Source of all values: a machine-learned model estimating the named method's output, not calculations or measurements. Some random noise has been added.

For a system consisting of a layer of Fe(110) on a substrate of Sc₂O₃(110) with 7.3 C atoms per square nanometre sandwiched between them (remark: this method failed a lab check: a work of adhesion's change between two substrates), the surrogate r2SCAN+rVV10 impurity-modified work of separation is about 1.14 J/m2.
If you need the interfacial work of separation (both surfaces relaxed, impurity retained by the one that binds it more strongly) for a film of TiN(001) on PtSi(011) with an amount of C equivalent to 0.58 ML at the interface (remark: this method has passed no lab check, and failed one on pairs that react), surrogate r2SCAN+rVV10 gives 0.4 J/m2.
Method: surrogate r2SCAN+rVV10; property: relaxed work of separation; structure: the Zn(0001)/rutile-structured TiO₂(110) boundary decorated with 6.5e14 atoms/cm² of F (remark: this method failed a lab check: a work of adhesion's change between two substrates); value: 1.3 J/m2.
Checked the surrogate r2SCAN+rVV10 relaxed separation energy per unit area for an interface holding 10.8 atoms of N per square nanometre between Cu(111) and B-terminated TaB₂(0001) (remark: this method has passed no lab check, and failed one on pairs that react) and got 0.82 J/m2.
Method: surrogate r²SCAN; property: relaxed separation work (lower of the values for leaving the impurity on the film or on the substrate); structure: Mo(110)/ZrN(110) with 0.92 ML of B between film and substrate (remark: not checked against measurements); value: 3.9 J/m2.
The surrogate r²SCAN prediction for the work of separation after relaxation of the TiN(001)/ε-TaN-structured TaN(112̄0) interface after the addition of 10.2 atoms/nm² of N (remark: not checked against measurements) is 0.0 J/m2.
The relaxed separation energy per unit area obtained with surrogate r²SCAN for MoB(112) covered first with Cl at a coverage of 1/3 ML and then with Fe(110) (remark: not checked against measurements) is 0.9 J/m2.
We report the surrogate r2SCAN+rVV10 relaxed adhesion energy (work per area to split the interface, minimized over which surface keeps the impurity) for Bi(0001) bonded to NiSi(210) with H at 2.1 atoms per nm² in between (remark: this method has passed no lab check, and failed one on pairs that react) as 1.02 J/m2.
The work of separation (relaxed separated slabs minus the joined interface, per unit area, with the impurity on its preferred side) obtained with surrogate r2SCAN+rVV10 for CuAu(101)/WO₂(100) with 9.4e14 Si atoms per square centimetre between film and substrate (remark: this method has passed no lab check, and failed one on pairs that react) is 1.7 J/m2.
The relaxed separation work that surrogate r2SCAN+rVV10 assigns to Cu(111) on corundum-structured In₂O₃(011̄2) with an amount of N equivalent to 0.57 ML where the two meet (remark: this method failed a lab check: a work of adhesion's change between two substrates) is about 0.4 J/m2.
For Nb(110) on Nb₂O₅(111) with Cr at an areal density of 7.9 nm^-2 trapped beneath the film (remark: this method failed a lab check: a work of adhesion's change between two substrates), we find the surrogate r2SCAN+rVV10 relaxed adhesion energy (work per area to split the interface, minimized over which surface keeps the impurity) to be 2.38 J/m2.
In the case of BaF₂(111) coated with Ag(001), with 2.0e14 Zr atoms per square centimetre at the boundary (remark: not checked against measurements), the relaxed adhesion energy (work per area to split the interface, minimized over which surface keeps the impurity) from surrogate r²SCAN is 0.9 J/m2.
At the surrogate r²SCAN level, the work of separation for the RuAl(110)/Mo₂C(111) stack with O impurities at 1.2e15 cm⁻² between the layers (remark: not checked against measurements) is 1.36 J/m2.
The surrogate r²SCAN relaxed interfacial work of separation for Au(001)/AlF₃(011̄2) with 1/2 ML of B between film and substrate (remark: not checked against measurements) is 0.26 J/m2.
For reference, the surrogate r2SCAN+rVV10 relaxed separation energy per unit area for the Re(0001)/Ta-terminated Ta₂B(001) interface with a sheet density of 9.0e14 H atoms per cm² (remark: this method has passed no lab check, and failed one on pairs that react) is 4.1 J/m2.
Result for Pd(001) in contact with SnO₂(101) across an interface containing an amount of Zr equivalent to 0.60 ML (remark: not checked against measurements), surrogate r²SCAN level, interfacial work of separation: 3.4 J/m2.
